Surrogate-model predictions for materials that may not exist (not first-principles results).

- monoclinic N14H12Cl4Mg (C2/c): ML-r2SCAN+rVV10 predicted minimum direct band gap with spin-orbit coupling 4.9 eV